Machine-learning estimates, not calculations

Formula & Functional & Work of separation [J/m²] \\
\hline
Ge (100)/LaScO$_3$ (001) stack & estimated r2SCAN+rVV10 & 1.2 \\